crystal, space group, case, functional, remark, result
Ta3AlSi4Nb4, P4mm, -, ML-LDA, -, K_0 212 GPa
Mn3Fe2P2C2O15, P222, -, ML-r²SCAN+U, -, heat of formation -2.0 eV/atom
ordered Mg0.5Zn0.5SnO3, Pmmn, "Mg-on-Sn antisite defect (Mg_Sn), at the allowed chemical potentials that minimize its formation energy", ML-r²SCAN with HSE06 band edges, further charges may be stable, defect formation energy E^f for a mid-gap Fermi level 2.3 eV
1L-SnS2 contacted by Ga(010), -, -, ML-r²SCAN+rVV10, -, work of adhesion W_adh for rigid separation 5.7 J m-2
amorphous SiO2/HfO2 with an oxide layer of 75% La and 25% Hg, -, -, ML-r²SCAN, a learned potential made the glass; this method failed a lab check; the HfO2 is largely crystalline, change in threshold voltage -0.78 V
Y9Ga9N8Cl2O2, Pc, -, ML-r²SCAN, -, electron-phonon resistivity at 300 K 32 micro-ohm cm
Y3Ru2In, P4/mmm, -, ML-r²SCAN, -, shear modulus 42 GPa
CaFe2O4-type SrY2O4(001) on monoclinic La2Si2O7(001), -, -, ML-r²SCAN+rVV10, this method failed a lab check, work of interfacial separation 1.4 J m-2